Values estimated by a neural network for materials that may not exist (not calculations):

Q: What does ML-r²SCAN+rVV10 give for amorphous B0.64Si0.36O0.89N0.52 (remark: a learned potential made the glass)?
A: The density is 2.13 g/cm³.

Task: estimate the ML-r²SCAN+rVV10 result for amorphous Al60Hf26Ti14 oxynitride with 17% N (remark: a learned potential made the glass).
Answer: density 5.37 g/cm³

Q: What does ML-r²SCAN+rVV10 give for amorphous Zr56Si44 oxide (remark: a learned potential made the glass)?
A: The density is 4.01 g/cm³.

Task: estimate the ML-r²SCAN+rVV10 result for amorphous La2O3-Al2O3-SiO2 (40.7 mol% Al2O3 and 14.8 mol% SiO2, balance La2O3) (remark: a learned potential made the glass).
Answer: density 4.85 g/cm³

Q: What does ML-r²SCAN+rVV10 give for amorphous Hf0.49Si0.25Zr0.14Ti0.12O2 (remark: a learned potential made the glass)?
A: The density is 6.40 g/cm³.

Q: What does ML-r²SCAN+rVV10 give for amorphous In2O3-Al2O3-TiO2 (27.6 mol% TiO2 and 14.7 mol% Al2O3, balance In2O3) (remark: a learned potential made the glass)?
A: The density is 5.92 g/cm³.

Q: What does ML-r²SCAN+rVV10 give for amorphous HfO2-BaO-ZrO2 (38 mol% BaO and 18 mol% ZrO2, balance HfO2) (remark: a learned potential made the glass)?
A: The density is 6.81 g/cm³.

Task: estimate the ML-r2SCAN result for amorphous W69N25Ta6 (remark: a learned potential made the glass).
Answer: density 16.44 g/cm³

Task: estimate the ML-r²SCAN+rVV10 result for amorphous HfO2-SiO2-La2O3-Nb2O5 (24.3 mol% SiO2, 6.1 mol% La2O3 and 4.4 mol% Nb2O5, balance HfO2) (remark: a learned potential made the glass).
Answer: density 7.05 g/cm³

Task: estimate the ML-r²SCAN+rVV10 result for amorphous HfO2-WO3 (34 mol% WO3, balance HfO2) (remark: a learned potential made the glass).
Answer: density 7.73 g/cm³

Q: What does ML-r²SCAN+rVV10 give for amorphous Ta2O5-Sc2O3 (37 mol% Sc2O3, balance Ta2O5) (remark: a learned potential made the glass)?
A: The density is 6.75 g/cm³.

Q: What does ML-r2SCAN give for amorphous Nb85Co8B7 (remark: a learned potential made the glass)?
A: The density is 8.21 g/cm³.

Q: What does ML-r²SCAN+rVV10 give for amorphous Te86Ta7Ag7 (remark: a learned potential made the glass)?
A: The density is 6.18 g/cm³.

Q: What does ML-r²SCAN+rVV10 give for amorphous SiO2-Ga2O3-SrO (31.3 mol% SrO and 20.5 mol% Ga2O3, balance SiO2) (remark: a learned potential made the glass)?
A: The density is 3.74 g/cm³.

Task: estimate the ML-r²SCAN+rVV10 result for amorphous Ga62Mg19Se19 (remark: a learned potential made the glass).
Answer: density 4.75 g/cm³

Q: What does ML-r²SCAN+rVV10 give for amorphous Si0.6B0.3Zn0.1O1.07N0.46 (remark: a learned potential made the glass)?
A: The density is 2.53 g/cm³.